Machine-learning estimates, not calculations

When a nearest-neighbor pair of a lithium atom at an interstitial site and an extra, interstitial copper atom in polar orthorhombic HfO2 in Pca21 is calculated with estimated HSE06, the binding energy of the neutral pair is 1.45 eV.